Estimates for ideal, clean interfaces

{"compound": "Ni3S2(01-12)/FeCo(110)", "method": "ML-predicted r2SCAN+rVV10", "work of interfacial separation [J/m^2]": 3.2}
{"compound": "I-4 Cu2ZnSnS4(001) on F-43m ZnS(100)", "method": "ML-predicted r2SCAN+rVV10", "work of interfacial separation [J/m^2]": 1.4}
{"compound": "Pnma IrGe(001) on R-3m GeSb2Te4(0001)", "method": "ML-predicted r2SCAN+rVV10", "remark": "this method failed a lab check: work of separation", "work of interfacial separation [J/m^2]": 0.8}
{"compound": "Hf5Ge3(10-10)/LiBr(110)", "method": "ML-predicted r2SCAN+rVV10", "remark": "this method failed a lab check: work of separation", "work of interfacial separation [J/m^2]": 0.9}
{"compound": "P4/mmm TiAl(110) on R-3 CaSnO3(0001)", "method": "ML-predicted r2SCAN+rVV10", "remark": "this method failed a lab check: work of separation", "work of interfacial separation [J/m^2]": 0.9}
{"compound": "Nb3Se4(10-10)/ScNiSb(110)", "method": "ML-predicted r2SCAN+rVV10", "remark": "this method failed a lab check: work of separation", "work of interfacial separation [J/m^2]": 1.3}
{"compound": "Mo(110)/GeSe(100)", "method": "ML-predicted r2SCAN+rVV10", "remark": "this method failed a lab check: work of separation", "work of interfacial separation [J/m^2]": 2.2}
{"compound": "TiAl3(112)/LiB3O5(100)", "method": "ML-predicted r2SCAN+rVV10", "remark": "this method failed a lab check: work of separation", "work of interfacial separation [J/m^2]": 0.8}